Estimates, from a fitted model

# ML-estimated electronic dielectric constant; ML-estimated volume per atom V₀ [Å³]; ML-estimated band gap [eV]
GeP2Se6 = 7.4, 27, 1.87
CaFe2O3 = 5.0, 11.5, 1.57
Tl$_2$H$_6$PtSe$_6$ = 6.5, 19.6, 1.45
Cd$_3$Se$_2$S = 5.8, 27, 1.89
GaCoSeO6 = 4.0, 10.8, 2.85
Cs$_2$CdF$_4$ = 2.3, 21, 6.43
Fe$_{0.4}$Cu$_{0.6}$Cr$_2$S$_4$ = 11, 17.3, 0.75
Cu$_{0.048}$Ag$_{0.002}$HfSe$_2$ = 9, 25, 1.15
Mg$_{0.08}$Cd$_{0.92}$O = 4.8, 13.4, 2.69
Si2Ag4HgSe7 = 7.4, 24, 1.56
Se$_{0.94}$O$_{0.06}$F$_4$ (#19) = 2.4, 15.6, 5.58
CaNd$_2$Eu$_2$Te$_7$ = 10, 33, 0.83
SrMo3RuO8 = 7.2, 11.7, 0.55
Cd$_{0.98}$Zn$_{0.02}$As$_2$ = 11, 25, 1.01
Zn$_2$(SeO$_4$)(OH)$_2$ = 3.0, 10.8, 4.34
Nd$_2$Ti$_2$S$_7$ (#227) = 10, 21, 0.74
Tl$_2$FeO$_4$ (#62) = 6.2, 14.7, 1.85
Ge2Cr2Te4S = 17, 24, 0.38
BaTi$_{0.7}$Ge$_{0.3}$O$_3$ = 4.7, 13.2, 3.31
Mo$_{0.99}$Co$_{0.01}$S$_2$ (#194) = 13, 17.6, 1.81
Bi$_2$WF$_{12}$ = 2.8, 14.5, 4.39
Al$_{1.95}$Rh$_{0.05}$O$_3$ (#167) = 3.1, 8.6, 5.14
Fe$_{0.28}$Cu$_{0.72}$In$_2$S$_4$ (#227) = 8.0, 21, 1.15
Ca$_{11.64}$Sr$_{0.36}$Be$_{17}$O$_{29}$ (#216) = 3.0, 11.1, 6.85
NdAlSe$_3$ = 7.4, 24, 1.98
CsBaAlS$_3$ = 3.8, 31, 4.15
La$_{0.1}$Al$_{0.9}$HO$_2$ = 3.0, 8.1, 6.98
Tc2HgBr10 = 5.0, 31, 1.78
Sr$_2$Mg$_2$Fe$_{12}$S$_{22}$ = 10, 19.6, 0.47
In$_3$Ga$_4$Sb$_7$ = 15, 31, 0.40
ordered Te$_{0.5}$S$_{2.5}$Ir = 12, 18.5, 1.29
As2FeSe4 = 11, 23, 0.85